A fitted model's guesses for known or invented materials

Calculations on Ti2NbC2N [P-4] with ML-r²SCAN yield an E$_f$ of -1.2 eV/atom.